Estimates, from a fitted model

# ML-estimated bulk modulus K [GPa]; ML-estimated melting temperature [K]
HoAu3C3 103 1299
Ba4Si2S7(SH)2 35.9 1248
Cu2RuF8 38.2 793
Ba0.79La0.21FeO2.833 (Pm-3m) 144 1737
Au1.287Ge0.652I0.013Pd2.048 (Pm-3m) 160 1174
InFeMoO4F 117 1474
Nb2.4Ge0.6Sn0.9 164 2099
Ba3Zr2O7 130 2398